Estimates for ideal, clean interfaces

{"compound": "cubic Ta(100)/tetragonal SrMoO₄(112)", "method": "ML-estimated r²SCAN+rVV10", "remark": "this method failed a lab check: work of separation", "work of separation [J/m²]": 2.19}